Surrogate-model predictions for possibly hypothetical materials (not simulated directly):

When a substitutional In impurity at the Zn site (InZn) in SrZn(CO3)2 [R-3, no. 148] is calculated with ML-r2SCAN with HSE06 band edges (remark: further charges may be stable), the (0/+1) level relative to the valence band maximum is 4.6 eV.
When a substitutional Sn impurity at the Zn site (SnZn) in Zn3TeSe2 [Cc, no. 9] is calculated with ML-HSE06 (remark: further charges may be stable), the (0/+1) level relative to the valence band maximum is 1.4 eV.
We ran ML-DD-RSH-CAM on a substitutional P impurity at the S site (PS) in RbAg3S2 [C2/m, no. 12] (remark: further charges may be stable) and found that its (0/+1) level relative to the valence band maximum is 0.4 eV.
When a substitutional P impurity at the Se site (PSe) in In3AsSe3 [Cm, no. 8] is calculated with ML-HSE06 (remark: further charges may be stable), the (0/+1) level relative to the valence band maximum is 0.3 eV.
We ran ML-DD-RSH-CAM on a native N interstitial (N_i) in C9H11NO5 [P21, no. 4] (remark: further charges may be stable) and found that its (0/+1) level relative to the valence band maximum is 2.5 eV.
When a substitutional Si impurity at the Al site (Si_Al) in AlV3O9 [C2/c, no. 15] is calculated with ML-r2SCAN with HSE06 band edges (remark: further charges may be stable), the (0/+1) level relative to the valence band maximum is 3.1 eV.
We ran ML-r2SCAN with HSE06 band edges on Si on the Mg site (SiMg) in Mg7ZnSi13P16 [I-42d, no. 122] (remark: further charges may be stable) and found that its (0/+1) level relative to the valence band maximum is 1.2 eV.
We ran ML-HSE06 on O vacancy in PbZrO4 [P21] (remark: further charges may be stable) and found that its (0/+1) level relative to the valence band maximum is 1.9 eV.
When a Se vacancy defect (VSe) in NdPSe4 [I41/acd, no. 142] is calculated with ML-HSE06 (remark: further charges may be stable; 4f levels left out), the (0/+1) level relative to the valence band maximum is 0.5 eV.
When a substitutional N impurity at the C site (NC) in MgB2C2 [Cmce, no. 64] is calculated with ML-r2SCAN with HSE06 band edges (remark: further charges may be stable), the (0/+1) level relative to the valence band maximum is 1.8 eV.
When S on Ge's site in CdGeP2 [I-42d] is calculated with ML-r2SCAN with HSE06 band edges (remark: further charges may be stable), the (0/+1) level relative to the valence band maximum is 0.8 eV.
When H in an interstitial position (H_i) in Ti3Sn7O20 [Cmmm, no. 65] is calculated with ML-HSE06 (remark: further charges may be stable), the (0/+1) level relative to the valence band maximum is 3.1 eV.
When a substitutional I impurity at the Te site (ITe) in cinnabar HgTe is calculated with ML-HSE06 (remark: further charges may be stable), the (0/+1) level relative to the valence band maximum is 1.0 eV.
We ran ML-r2SCAN+rVV10 with HSE06 band edges on a substitutional H impurity at the S site (HS) in YTeS5 [C2, no. 5] (remark: further charges may be stable) and found that its (0/+1) level relative to the valence band maximum is 0.6 eV.
We ran ML-HSE06 on a substitutional Nb impurity at the Zr site (NbZr) in MgZrN2 [R-3m, no. 166] (remark: further charges may be stable) and found that its (0/+1) level relative to the valence band maximum is 2.0 eV.
When Li in an interstitial position (Li_i) in Y2(CO3)3 [I213, no. 199] is calculated with ML-HSE06 (remark: further charges may be stable), the (0/+1) level relative to the valence band maximum is 6.1 eV.